Machine-learning estimates, not calculations

I-42m V3S (110) covered by Cmmm Ta5B6 (010) | ML-r2SCAN+rVV10 | work of separation: 4.8 J/m²
P21/c Ba2Bi2O5 (10-1) covered by P-3m1 Sb2Te (0001) | ML-r2SCAN+rVV10 (remark: this method failed a lab check: work of separation) | work of separation: 0.28 J/m²
P63/mmc Co(0001) on Cmcm AgCuS(110) | ML-r2SCAN+rVV10 (remark: this method failed a lab check: work of separation) | work of separation: 1.95 J/m²
Fm-3m Cu (100) covered by Pm-3m YbPd (111) | ML-r2SCAN+rVV10 | work of separation: 2.93 J/m²
I41/amd LuVO4 (100) covered by Pm-3n Cr3Si (110) | ML-r2SCAN+rVV10 (remark: this method failed a lab check: work of separation) | work of separation: 2.34 J/m²
ZnF2 (100)–Mg (0001) interface | ML-r2SCAN+rVV10 (remark: this method has passed no lab check, and failed one on pairs that react) | work of separation: 1.3 J/m²
Fm-3m Na2O (111) covered by Im-3m Li (111) | ML-r2SCAN+rVV10 (remark: this method failed a lab check: work of separation) | work of separation: 0.75 J/m²
Fm-3m HfN(100) on Pm-3n W(100) | ML-r2SCAN+rVV10 | work of separation: 3.53 J/m²
Pm-3m CoGa (110) covered by P63/mmc Tb (10-11) | ML-r2SCAN+rVV10 | work of separation: 3.04 J/m²
LiGaO2 (010)–Fe (110) interface | ML-r2SCAN+rVV10 (remark: this method failed a lab check: a work of adhesion's change between two substrates) | work of separation: 2.01 J/m²
Pnma SrY2O4 (100) covered by Pm-3m Ti3InN (110) | ML-r2SCAN+rVV10 (remark: this method failed a lab check: work of separation) | work of separation: 1.49 J/m²
Pmmm KAuO2 (001) covered by P63/mmc BaAgP (0001) | ML-r2SCAN+rVV10 | work of separation: 0.13 J/m²
I-42d AgGaTe2 (101) covered by Fd-3m LiGa (110) | ML-r2SCAN+rVV10 (remark: this method failed a lab check: work of separation) | work of separation: 1.11 J/m²
Fm-3m HoAs(100) on F-43m InSb(100) | ML-r2SCAN+rVV10 (remark: this method failed a lab check: work of separation) | work of separation: 0.73 J/m²
P63/mmc ScAl3C3(0001) on Fm-3m CaF2(111) | ML-r2SCAN+rVV10 | work of separation: 1.07 J/m²
C2/m Ni3Sn4(100) on Pm-3m YPd3(111) | ML-r2SCAN+rVV10 | work of separation: 2.7 J/m²